Surrogate-model predictions

film of orthorhombic SrCO<sub>3</sub>(101) on SiO<sub>2</sub>(001) [P4<sub>1</sub>2<sub>1</sub>2]; ML-r2SCAN+rVV10; work of separation 1.5 J m⁻²
film of cubic LaRu<sub>2</sub>(100) on scheelite-type CaWO<sub>4</sub>(001); ML-r2SCAN+rVV10 (remark: this method failed a lab check: work of separation); work of separation 1.5 J m⁻²
film of hexagonal Zr(10-11) on tetragonal ZnF<sub>2</sub>(100); ML-r2SCAN+rVV10 (remark: this method failed a lab check: work of separation); work of separation 3.2 J m⁻²
film of cubic LaH<sub>2</sub>(111) on hexagonal C(0001); ML-r2SCAN+rVV10; work of separation 0.6 J m⁻²
berlinite-structured GaPO<sub>4</sub>(01−12) with a Re(0001) overlayer; ML-r2SCAN+rVV10 (remark: this method failed a lab check: a work of adhesion's change between two substrates); work of separation 1.5 J m⁻²
film of cubic Pd<sub>13</sub>Te<sub>3</sub>(111) on β-Ta<sub>2</sub>N(0001); ML-r2SCAN+rVV10; work of separation 4.5 J m⁻²
film of cubic Pd<sub>13</sub>Te<sub>3</sub>(111) on cubic MgPd(111); ML-r2SCAN+rVV10; work of separation 3.6 J m⁻²
Fm-3m NbN(100) on Fm-3m LaP(100); ML-r2SCAN+rVV10 (remark: this method failed a lab check: work of separation); work of separation 1.2 J m⁻²